Parameter used for Be<sub>0.85</sub>Co<sub>0.15</sub>O — ML-estimated band gap: 4.18 eV
It is well established that the ML-estimated forbidden gap of Fe<sub>0.95</sub>Pb<sub>0.05</sub>Cl<sub>2</sub> is 3.6 eV.